Within ML-r2SCAN, the (001) surface of Nb9Sb2S10 [P-62m] is found to have a surface energy of 0.29 J/m^2.

A (110)-oriented surface of KI2 [P2_1/c] was studied in ML-r2SCAN+rVV10, where its surface energy equals 0.19 J/m^2.

A (112)-oriented surface of ZnBa2B6O12 [P-1] was studied in ML-r2SCAN, where its surface energy equals 0.51 J/m^2.

A (001)-oriented surface of VCaRbS4 [P2_1/m] was studied in ML-r2SCAN, where its surface energy equals 0.16 J/m^2.

A (0001)-oriented surface of Sc7Tl2N6 [P6_3/mmc] was studied in ML-r2SCAN+rVV10, where its surface energy equals 0.71 J/m^2.

A (100)-oriented surface of ZrHfBa2O6 [Fm-3m] was studied in ML-r2SCAN, where its surface energy equals 1.20 J/m^2.

A (001)-oriented surface of Hf12Ti2Si6Sb4Ru21 [P4/nmm] was studied in ML-PBEsol, where its surface energy equals 1.14 J/m^2.

A (112)-oriented surface of TmLaO2Te [I4mm] was studied in ML-r2SCAN, where its surface energy equals 0.81 J/m^2.

Within ML-r2SCAN, the (111) surface of TiPt12Al3 [Im-3m] is found to have a surface energy of 1.92 J/m^2.

A (001)-oriented surface of Sn2ZnSr [I4/mmm] was studied in ML-r2SCAN+rVV10, where its surface energy equals 0.84 J/m^2.

The (10-10) surface of Th7MnCl12 [R-3] was studied in ML-r2SCAN, where its surface energy equals 0.27 J/m^2.

Within ML-r2SCAN+rVV10, a (11-21)-oriented surface of WNaAs2 [P-6m2] is found to have a surface energy of 0.66 J/m^2.